Zn3P2Se6 (I-43m), (110)-oriented surface by ML-r2SCAN+rVV10 → ionization potential 5.86 eV
HfC(110) with a Cd(0001) overlayer by ML-r2SCAN+rVV10 (remark: this method failed a lab check) → work of separation 2.47 J/m2
Sr2ScInTe5 (Cmc2_1) by ML-r2SCAN+rVV10 → shear modulus G 19.0 GPa
Pm-3m HoHg(110) on P42/nmc HfO2(100), fit 2 by ML-r2SCAN+rVV10 with HSE06 band edges (remark: this method failed a lab check; 4f levels left out) → φ_Bn 1.30 eV
Pbcn Mo2C(101) on I4/mcm Ta2Si(101) by ML-r2SCAN+rVV10 (remark: this method failed a lab check) → work of separation 5.05 J/m2
Ru2VZn (Fm-3m) by ML-r2SCAN+rVV10 → bulk modulus 254 GPa
Sc3Si5 on a ZnO(10-10) substrate by ML-r2SCAN with HSE06 band edges (remark: this method failed a lab check) → φ_Bn -0.36 eV
PdV2MoO10 (Pc) by ML-r2SCAN+rVV10 → ΔE_f -1.89 eV atom⁻¹
La4Te3 (P2_1/c) by ML-r2SCAN+rVV10 → ΔE_f -1.53 eV atom⁻¹
Sr6P2NCl3 (P-1), phosphorus vacancy migration, ion charge: 1, path: the easiest by ML-r2SCAN+rVV10 on a learned potential's paths → activation energy for migration 1.74 eV
palladium in molybdenum at 600 K by ML-DFT-r2SCAN → intergranular segregation free energy -1.17 eV
Ba2GeTe2Se2 (P2_1/m), (10-1)-oriented surface, from the bulk band edges by ML-DFT-HSE06 → ionization potential 4.39 eV
hexagonal Ta2GaC(0001)/cubic CdTe(111)B junction by ML-r2SCAN+rVV10 (remark: this method failed a lab check) → work of separation 2.68 J/m2
V2B3 on an AlN(0001) substrate by ML-r2SCAN with HSE06 band edges (remark: this method failed a lab check) → φ_Bn 2.81 eV
Rh on a 3C-SiC(110) substrate by ML-r2SCAN with HSE06 band edges (remark: this method failed a lab check) → φ_Bn 0.82 eV
RhTe2 on a Ge(110) substrate by ML-r2SCAN with HSE06 band edges (remark: this method failed a lab check) → φ_Bn 0.62 eV
ThPd3 (R-3m), (0001) surface by ML-DFT-r2SCAN → electron work function 3.88 eV
KAgCr2O7 (Pnma) by ML-DFT-r2SCAN → bulk modulus 29.5 GPa
AgIn4AlTe8 (P-42m) by ML-DFT-HSE06 → high-frequency dielectric constant 8.3
BaRhIrGa (R3m) by ML-DFT-r2SCAN → bare plasma frequency ω_pl 3.59 eV
amorphous 77Y2O3·23TiO2 by ML-r2SCAN with HSE06's shift (remark: a learned potential made the glass; this method failed a lab check) → estimated Tauc gap energy E_T 4.61 eV
Ta2V3Fe10W (P4/mmm) by ML-DFT-r2SCAN → shear modulus G 87 GPa
Ni2GeS4 (Fd-3m) by ML-r2SCAN+rVV10 → bulk modulus 103 GPa
Ta2TiS6 (C2/m) by ML-r2SCAN+rVV10 → shear modulus G 28.8 GPa
C3H15Cl3MnNO3P (P21) by ML-r2SCAN+rVV10 → average LTC at room temperature excluding isotope scattering, from r2SCAN Boltzmann transport calculations 1.07 W/m·K
Sc12Si5Bi3As8 (Cm) by ML-r2SCAN+rVV10 → shear modulus G 48.4 GPa
ZrZn on a c-BN(110) substrate by ML-r2SCAN with HSE06 band edges (remark: this method failed a lab check) → φ_Bn 3.15 eV
V4ReIn3 (I4/mcm), (110)-oriented surface by ML-DFT-r2SCAN → electron work function 4.40 eV
amorphous 35.1Al2O3·36.5HfO2·28.4SiO2 by ML-r2SCAN+rVV10 (remark: a learned potential made the glass) → energy of formation from the elements -3.30 eV atom⁻¹
RbMnNaTi3O10 (C2) by ML-r2SCAN+U → ΔE_f -2.62 eV atom⁻¹
TaMn2Cu8 (C2/m) by ML-DFT-r2SCAN → ΔE_f 0.03 eV atom⁻¹
amorphous SiO2/HfO2 with a mixed-oxide dipole layer (50% Hg, 50% Mg) by ML-DFT-r2SCAN (remark: a learned potential made the glass; this method failed a lab check; the HfO2 is largely crystalline) → gate threshold voltage shift -0.650 V